Surrogate-model predictions

| Compound | Space group | System | Method | Result |
|---|---|---|---|---|
| HfO2 | Pca21 | complex of a single Ca atom replacing Hf and the Zr-on-Hf substitution at nearest-neighbour separation | ML-HSE06 | binding energy (positive if they attract) (Ca_Hf(0) + Zr_Hf(0) + h⁺ → Ca_Hf–Zr_Hf(+1)) 0.26 eV |
| wurtzite GaN | P63mc | substitutional sulfur on the nitrogen sublattice next to yttrium in place of one gallium atom | surrogate HSE06 | binding energy associated with S_N(+1) + Y_Ga(0) → S_N–Y_Ga(+1) -0.15 eV |
| 4H-SiC | P63mc | Al on C's site next to Be on Si's site | ML-predicted HSE06 | pair binding energy for a Fermi level at the conduction band's bottom -0.67 eV |